ML estimates for materials that may not exist (not calculations).

Within ML-r²SCAN+rVV10, P-3m1 SrMg2Bi2(0001) on I-43d Sc4C3(100) (remark: this method failed a lab check) is found to have a W_sep of 1.64 J/m^2.
Mg2HfO4 [P21/c, No. 14] (at 300 K) was studied in ML-r²SCAN+U, where its monoisotopic lattice thermal conductivity equals 4.6 W/(m·K).